ML estimates for real and hypothetical materials

crystal & symmetry & system & functional & remark & result \\
\hline
Cu3TaTe4 & Fmm2 & neutral Cu-site vacancy (V_Cu), copper-rich environment & ML-r2SCAN+rVV10 & - & formation energy 0.48 eV \\
MgCdGe2P4 & I-4 & temperature: 300 K & ML-DFT (r2SCAN) & - & isotopically pure lattice thermal conductivity 14.9 W/(m K) \\
amorphous In38Sn27Ba23Nb12 oxide & - & - & ML-r2SCAN+rVV10 & a learned potential made the glass & density 6.06 g/cm³ \\
62.4HfO2–19.1Nb2O5–8.3La2O3–10.2ZrO2 glass (mol%) & - & - & ML-r2SCAN+rVV10 & a learned potential made the glass & formation energy -3.47 eV/atom \\
Ac3Zr9Cu6AtO28 & P1 & - & ML-r2SCAN and HSE06 & - & electronic permittivity 4.69 \\
lithium sulfide (110) grown on barium zincate (01-12) & - & - & ML-r2SCAN+rVV10 with HSE06 band edges & - & valence offset (film less substrate) 0.42 eV \\
Pm-3m BaZrO3(110) on C2/m AlNbO4(001), fit 2 & - & - & ML-r2SCAN+rVV10 & this method failed a lab check & work of separation 1.38 J/m² \\
Si28Ge6Te66 glass & - & - & ML-r2SCAN with HSE06's shift & a learned potential made the glass; this method failed a lab check & estimated Tauc gap 1.05 eV \\
La10ZrO2N10 & C2/m & - & ML-DFT (r2SCAN) & - & formation energy -1.87 eV/atom \\
Zr2Ti2Zn & C2/c & - & ML-DFT (r2SCAN) & - & estimated band gap 0.00 eV \\
CaMg2S3 & P-3m1 & Mg vacancy, in the growth that favours it most & ML-r2SCAN+rVV10 with HSE06 band edges & further charges may be stable & formation energy with Fermi level in mid gap 0.47 eV \\
AgNb6S8(11-20) surface & P-6 & - & ML-DFT (r2SCAN) & - & surface energy 1.02 J/m2 \\
antimony telluride monolayer contacted by tin (100) & - & - & ML-r2SCAN+rVV10 with HSE06 band edges & this method failed a lab check & electron barrier -0.14 eV \\
Fe2GeSe & C2/m & - & ML-r2SCAN+rVV10 & - & estimated band gap 0.00 eV \\
Sr2La2Mg2TaSbO12 & Pc & - & ML-r2SCAN+rVV10 & - & formation energy -3.20 eV/atom \\
SrLaGaZrO6 & P4/nmm & - & ML-PBE0 & without LO-TO splitting & highest zone-center phonon 789 cm-1 \\